These calculated values have been blurred a little, so none is exact

With approximate HSE06, we obtain for the Lu_Hf-Ta_Hf complex in monoclinic HfO2 (No. 14) a binding energy (positive if they attract) (Lu_Hf(-1) + Ta_Hf(0) → Lu_Hf–Ta_Hf(-1)) of 0.07 eV.